Compound & Symmetry & Functional & Result \\
\hline
SrZn3AgBe & R3m & ML-r2SCAN & magnetic moment per atom 0.000 μ_B/atom \\
Cl6 Li1 Na1 Pt1 & P-31c & ML-r2SCAN & E$_{g}$ (r2SCAN, no SOC) 2.39 eV \\
film of TmAu(111) (Pm-3m) on SiO$_{2}$(10-10) (P3$_{2}$21) & - & ML-r2SCAN+rVV10 & minimum atom–atom distance between film and substrate 2.11 Å \\
Cu1 Hf3 Rh4 & Pmma & ML-r2SCAN & Im ε$_{inter}$ at ħω = 0.5 eV 51 \\
H14 N8 P12 Sr1 & P2$_{1}$/c & ML-r2SCAN + SOC & valence-band spin splitting 0.00 meV \\
Ag1 Cu3 Pd2 & P4/mmm & ML-r2SCAN & Im ε$_{inter}$ at ħω = 5 eV 5.03 \\
In4 Pd2 Zr1 & I4/mmm & ML-r2SCAN & maximum ρλ over the transport axes 22.2 ×10⁻¹⁶ Ω m² \\
Hf4 Ru3 Sr1 & Pmmm & ML-r2SCAN & Im ε$_{inter}$ at ħω = 5 eV 10.2 \\